Machine-learning estimates, not calculations

Calculations on cubic NdHg(110) on cubic V3Si(110) with ML-estimated r2SCAN+rVV10 yield a work of separation of 3.04 J/m².
Calculations on orthorhombic NiSi(001) on cubic Ca3BiN(100) with ML-estimated r2SCAN+rVV10 (remark: this method failed a lab check: work of separation) yield a work of separation of 2.26 J/m².
With ML-estimated r2SCAN+rVV10, we obtain for R-3m Y2C(0001) on Imm2 Cu2GeTe3(101) a work of separation of 2.21 J/m².
Calculations on Cmcm NiB(010) on P63/mmc TaS2(0001) with ML-estimated r2SCAN+rVV10 yield a work of separation of 1.34 J/m².
Calculations on cubic LaH2(111) on cubic Pt(111) with ML-estimated r2SCAN+rVV10 yield a work of separation of 3.85 J/m².
With ML-estimated r2SCAN+rVV10, we obtain for P21/m NbSe3(10-1) on P63/mmc NiAs(10-10) a work of separation of 0.4 J/m².
With ML-estimated r2SCAN+rVV10, we obtain for hexagonal NbSe2(0001) on tetragonal CuAlTe2(001) (remark: this method failed a lab check: work of separation) a work of separation of 0.21 J/m².
Calculations on hexagonal YCu5(0001) on tetragonal NbIr(101) with ML-estimated r2SCAN+rVV10 yield a work of separation of 4.01 J/m².
With ML-estimated r2SCAN+rVV10, we obtain for cubic GaSb(111)B on tetragonal BaSe3(100) a work of separation of 1.17 J/m².
Calculations on tetragonal Nb5Si3(110) on orthorhombic CuSe2(010) with ML-estimated r2SCAN+rVV10 yield a work of separation of 3.7 J/m².
With ML-estimated r2SCAN+rVV10, we obtain for Mo(110)/rock salt-type BaO(110) (remark: this method failed a lab check: a work of adhesion's change between two substrates) a work of separation of 1.53 J/m².
With ML-estimated r2SCAN+rVV10, we obtain for Cmcm DyCl3(001) on Cmc21 ZrGeTe4(010) a work of separation of 0.09 J/m².
Calculations on Pm-3m VRh3(100) on Pnnm RuP2(101) with ML-estimated r2SCAN+rVV10 (remark: this method failed a lab check: work of separation) yield a work of separation of 4.32 J/m².
With ML-estimated r2SCAN+rVV10, we obtain for cubic LaRu2(111) on cubic ScPd3(100) a work of separation of 2.95 J/m².
Calculations on hexagonal LaZn5(10-10) on rhombohedral KYS2(0001) with ML-estimated r2SCAN+rVV10 (remark: this method failed a lab check: work of separation) yield a work of separation of 0.35 J/m².
Calculations on hexagonal TaB2(0001) on tetragonal Ta2Ni(101) with ML-estimated r2SCAN+rVV10 yield a work of separation of 5.11 J/m².
Calculations on cubic InSb(110) on rhombohedral RbLaS2(10-14) with ML-estimated r2SCAN+rVV10 yield a work of separation of 0.39 J/m².
With ML-estimated r2SCAN+rVV10, we obtain for hexagonal PdTe(10-10) on hexagonal AgAlO2(10-10) (remark: this method failed a lab check: work of separation) a work of separation of 0.45 J/m².
With ML-estimated r2SCAN+rVV10, we obtain for cubic Au(110) on cubic CrN(100) (remark: this method failed a lab check: work of separation) a work of separation of 1.59 J/m².
With ML-estimated r2SCAN+rVV10, we obtain for R-3m CsICl2(10-11) on F-43m BeSe(110) a work of separation of 0.35 J/m².
Calculations on hexagonal TiB2(10-11) on orthorhombic Ga(111) with ML-estimated r2SCAN+rVV10 yield a work of separation of 2.58 J/m².
With ML-estimated r2SCAN+rVV10, we obtain for Fm-3m LaBi(100) on Cmc21 MoP2(010) a work of separation of 1.23 J/m².
With ML-estimated r2SCAN+rVV10, we obtain for orthorhombic Ru5Si3(110) on tetragonal AgAuF4(110) (remark: this method failed a lab check: work of separation) a work of separation of 2.01 J/m².
With ML-estimated r2SCAN+rVV10, we obtain for hexagonal MgB2(10-11) on rhombohedral Sr2NI(10-14) (remark: this method failed a lab check: work of separation) a work of separation of 0.85 J/m².